Task: estimate the ML-r²SCAN+rVV10 with HSE06 band edges result for a Fm3̄m LuS(100) contact to Fm3̄m CaSe(100), fit 2 (remark: this method failed a lab check).
Answer: ΦBn 0.20 eV

Q: What does ML-r²SCAN+rVV10 with HSE06 band edges give for a Cmcm TiSi₂(010) contact to Fm3̄m ScN(100) (remark: this method failed a lab check)?
A: The ΦBn is -0.03 eV.

Q: What does ML-r²SCAN+rVV10 with HSE06 band edges give for a Fm3̄m ZrB₁₂(111) contact to C2/c ZnSiO₃(100) (remark: this method failed a lab check)?
A: The ΦBn is 1.56 eV.

Q: What does ML-r²SCAN+rVV10 with HSE06 band edges give for a Pm3̄m YAg(111) contact to P2₁/c La₂SiO₅(010) (remark: this method failed a lab check)?
A: The ΦBn is 1.39 eV.